Estimates only: a machine-learned model predicted what each named method would give, and no value below is a calculation or measurement. Some random noise has been added.

For a Ta–Zr defect pair (Ta(i)–Zr(Ge)) in germanium, we find the surrogate HSE06 complex binding energy (neutral defects, positive means attraction) to be 2.0 eV.
For Sr substituting for Te next to the Mn adatom in ML MoTe2, the surrogate HSE06 association energy (energy released on pairing, with all species neutral) is 1.5 eV.
Applied to the centre in ML MoSe2 resulting from the capture of an adsorbed Pd atom by the Mo vacancy, surrogate HSE06 gives the binding energy (energy released when two neutral defects form a neutral pair) as about 3.74 eV.
Surrogate r2SCAN predicts the segregation energy per atom (most stable interface position minus a position inside the semiconductor) for Sn on the Si sublattice at the interface of W on Si(110) (remark: an idealized interface) to be -0.31 eV.
Next is Ir(001) deposited over 4.6 F atoms per square nanometre on Al2O3(100) (β-gallia structure) (remark: not checked against measurements), where surrogate r2SCAN puts the work of separation at 0.2 J m⁻².
According to surrogate r2SCAN+rVV10, the interfacial work of separation (both surfaces relaxed, impurity retained by the one that binds it more strongly) for the interface between TiAl(101) and ZrO2-terminated BaZrO3(001) (cubic perovskite type) containing S at 12.5 atoms per nm² (remark: this method failed a lab check: a work of adhesion's change between two substrates) equals about 0.4 J m⁻².
For the pair binding energy (energy cost of separating the pair) for neutral pair from neutral constituents for the (Ti<sub>i</sub>–B<sub>Ga</sub>) defect complex in CuAu-I ordered In<sub>0.5</sub>Ga<sub>0.5</sub>As (ordered mixed crystal), the surrogate HSE06 value is about 0.5 eV.
For W(110) on N-terminated TaN(11-21) (ε-TaN structure) with 3.6e14 atoms/cm² of Ti between them (remark: this method has passed no lab check, and failed one on pairs that react), the relaxed separation work (lower of the values for leaving the impurity on the film or on the substrate) at the surrogate r2SCAN+rVV10 level of theory is 3.20 J m⁻².
Checked the surrogate r2SCAN relaxed work of adhesion for Ti-terminated Ti5Si3(0001) (Mn5Si3 type) covered first with a sheet density of 4.9e14 H atoms per cm² and then with Ta(110) (remark: not checked against measurements) and got about 2.9 J m⁻².
Estimated interfacial work of separation (both surfaces relaxed, impurity retained by the one that binds it more strongly) for a film of In(101) on YF3(111) (β-YF3 type) with 5.9 F atoms per square nanometre at the interface (remark: not checked against measurements) (surrogate r2SCAN): 0.8 J m⁻².
